## Ca2NiPd3Si4 [P-4m2], Ni and Pd on each other's sites, charge: 0
ML-r²SCAN results
swap energy ΔE<sub>swap</sub> for two nearby atoms: -0.1 eV

## tetragonal Co<sub>6</sub>Ga<sub>6</sub>P<sub>7</sub>TbYb [I4/mmm, tetragonal], Yb/Co site exchange, charge: 0
ML-r²SCAN results
swap energy ΔE<sub>swap</sub> for two nearby atoms: 3.4 eV

## orthorhombic Al<sub>3</sub>BSr [Amm2, orthorhombic], Sr/Al site exchange, charge: 0
ML-r²SCAN results
swap energy ΔE<sub>swap</sub> for two nearby atoms: 3.2 eV

## tetragonal Mn<sub>2</sub>Si<sub>2</sub>Zr [I4/mmm, tetragonal], Mn/Si site exchange, charge: 0
ML-r²SCAN results
swap energy ΔE<sub>swap</sub> for two nearby atoms: 2.5 eV